Estimates, from a fitted model

For each compound: ML-estimated formation enthalpy [eV per atom]; ML-estimated coefficient of thermal conductivity [W/(cm K)]; ML-estimated bulk modulus [gigapascals]; ML-estimated highest Γ-point phonon frequency [cm⁻¹]
H2IrI2Br3: -0.28, 0.0114, 14, 1500
Ni<sub>2</sub>TmSb: -0.69, 0.161, 120, 210
La2CoN3: -1.2, 0.0361, 130, 660
Al<sub>2</sub>Se<sub>2</sub>O<sub>7</sub>: -2.0, 0.0315, 48, 930
LiPb<sub>0.39</sub>Zn<sub>0.61</sub>: -0.30, 0.316, 38, 340
NaCaN: -0.53, 0.0465, 66, 430
Ca<sub>3</sub>BePtO<sub>6</sub>: -2.6, 0.0231, 140, 760
Ca<sub>4</sub>Se<sub>7</sub>O<sub>19</sub>: -1.7, 0.0232, 30, 880
Sr3Pd2: -0.50, 0.087, 33, 160
SnRu: -0.19, 0.151, 140, 240
Sc<sub>2</sub>Ga: -0.60, 0.079, 77, 270
Ni<sub>2</sub>O<sub>6</sub>: -0.46, 0.147, 80, 880
Ba<sub>9</sub>Nd<sub>38</sub>: 0.00, 0.087, 22, 110
Li<sub>2</sub>Te<sub>2</sub>: -0.8, 0.0228, 23, 290
CuAsS<sub>5.06</sub>Se<sub>0.44</sub>H<sub>4</sub>: -0.18, 0.0140, 24, 1700
Sr2SiMo2O10: -2.7, 0.0246, 76, 1000